Surrogate-model predictions

diamond cubic Si, Ag–Na complex (Ag_Si–Na_Si) / ML-HSE06 / binding energy (positive if they attract) (Ag_Si(-1) + Na_Si(-1) → Ag_Si–Na_Si(-2)): 1.72 eV
3C-SiC, O–Fe complex (O_C–Fe_i) / estimated HSE06 / binding energy (positive if they attract) (O_C(+1) + Fe_i(0) → O_C–Fe_i(+1)): 1.18 eV
ferroelectric orthorhombic HfO2, Ag–S complex (Ag_Hf–S_O) / estimated HSE06 / binding energy (positive if they attract) (Ag_Hf(-3) + S_O(+2) → Ag_Hf–S_O(-1)): 2.47 eV
cubic In2O3, C–O complex (C_O–O_i) / ML-predicted HSE06 / binding energy (positive if they attract) (C_O(+2) + O_i(0) → C_O–O_i(+2)): 3.83 eV